Formula; Space group; Functional; Electronic polarisability [Å³ per formula unit]
monoclinic double perovskite CrSr2SbO6; C2/m, No. 12; ML-HSE06 hybrid DFT; 15
V4NiCuO12; C2, No. 5; ML-HSE06 hybrid DFT; 29
BaAu2Se4O16; C2/m, No. 12; ML-r2SCAN meta-GGA; 38
YZnCo3S6; P-1; ML-r2SCAN meta-GGA; 36
W12Al7PdO48; P1, No. 1; ML-r2SCAN meta-GGA; 55
MgZnSi2Sb4; I-4; ML-HSE06 hybrid DFT; 43
MoHfO5; C2/c, No. 15; ML-r2SCAN meta-GGA; 13
Cu2La2O2TeS; P1, No. 1; ML-r2SCAN meta-GGA; 25
Nb2LiO5; P-1, No. 2; ML-HSE06 hybrid DFT; 14
C4H6FN3Mg; I-42d, No. 122; ML-HSE06 hybrid DFT; 11
SrLa6O20As4; P-1, No. 2; ML-HSE06 hybrid DFT; 49
La4Sc3Bi5O18; Fmm2; ML-r2SCAN and HSE06; 60
Yb2Ge2O7; Fd-3m, No. 227; ML-HSE06 hybrid DFT; 14
GaErO3; Pnma, No. 62; ML-r2SCAN meta-GGA; 6.6
Er(SeO3)Cl; Pnma; ML-HSE06 hybrid DFT; 11
Mg4Sb2O; I4/mmm, No. 139; ML-r2SCAN and r2SCAN+rVV10; 23